| Compound | Symmetry | Case | Method | Remark | Result |
|---|---|---|---|---|---|
| LiScGeS₄ | Cmcm, #63 | - | ML-r2SCAN+rVV10 | - | bulk modulus 51 GPa |
| Th2AlMoIr3Au | P3 | - | ML-r²SCAN | - | bulk modulus 167 GPa |
| Bi₁₆Zr₇SiO₄₀ | Cm, #8 | - | ML-r²SCAN | - | shear modulus 41 GPa |
| Pb(001)–ThO₂(110) (fluorite structure) interface | - | - | ML-r2SCAN+rVV10 | this method failed a lab check | work of separation 0.6 J/m² |
| MnAs₃F₈ | P4₂/mnm, #136 | temp. 300 K | ML-r2SCAN+U | - | isotopically pure lattice thermal conductivity 1.2 W/(m K) |
| Sr3LaAg2Al2O10 | P21 | (001) surface | ML-r²SCAN | - | surface energy 1.0 J/m2 |
| Y3Sc3Cr4N12 | C2/m | - | ML-r²SCAN | - | estimated band gap 0.0 eV |
| P2/c ScNbO4(010) on P63mc CdSe(11-20) | - | - | ML-r2SCAN+rVV10 with HSE06 band edges | - | valence offset (film less substrate) -2.1 eV |
| RaMnF₄ | P4̄2₁m, #113 | - | ML-r2SCAN+U and HSE06 | - | static dielectric constant 10 |
| Sr₆SnO₈ | Fm3̄m, #225 | V_Sr migration, ion charge: 2, path: the easiest | ML-r2SCAN on a learned potential's paths | - | migration barrier 1.0 eV |
| LiSbSe₃ | P2₁/c, #14 | - | ML-r²SCAN | - | mean lattice thermal conductivity with one isotope of each element at 300 K by the Boltzmann equation in r2SCAN 0.6 W/(m K) |
| Na₂CdOsN₄ | P1̄, #2 | - | ML-r2SCAN, without spin-orbit coupling, over all directions | - | electron effective mass 1.4 m_e |
| Si₀.₇Sr₀.₃O₁.₇/Si | - | - | ML-r2SCAN with hybrid band edges | a learned potential made the glass; this method failed a lab check | electron barrier 2.3 eV |
| amorphous Si46Sr41B13 oxide | - | - | ML-r2SCAN+rVV10 | a learned potential made the glass | Young's modulus 58 GPa |
| PbSnO3/KTaO3 on Ba0.5Pb0.5Hf0.25Sn0.75O3(001) | - | - | an ML model of a dielectric-dependent hybrid with spin–orbit coupling | this method failed a lab check | hole barrier from the first layer into the second 0.3 eV |
| Ta(110)–InTaO₄(010) (wolframite structure) interface | - | - | ML-r2SCAN+rVV10 | this method failed a lab check | work of separation 2.8 J/m² |
| LaHo₃S₆ | P2₁/m, #11 | - | ML-r²SCAN | without LO-TO splitting | highest zone-center phonon 339 cm-1 |
| ScZn₃BWO₈(101) surface | P2₁, #4 | from the bulk band edges | ML-HSE | - | ionization potential 5.3 eV |
| HgAlPS | Pna2₁, #33 | - | ML-r²SCAN | - | shear modulus 30 GPa |
| Ir(001)–HfGeO₄(112) (scheelite structure) interface | - | - | ML-r2SCAN+rVV10 with HSE06 band edges | - | electron barrier 3.0 eV |
| rhombohedral BaTiO₃(112̄0) with a Co₂AlSi₂(011̄1) overlayer, fit 2 | - | - | ML-r2SCAN+rVV10 | this method failed a lab check | work of separation 1.4 J/m² |
| ZnAlAsTe | Pmn2₁, #31 | - | ML-r2SCANh | - | static dielectric constant 10 |
| CaLa₅Ga₆ | Cmmm, #65 | - | ML-r²SCAN | - | shear modulus 27 GPa |
| RbMoBr₃Cl₃ | Cm, #8 | - | ML-HSE | - | estimated band gap 1.0 eV |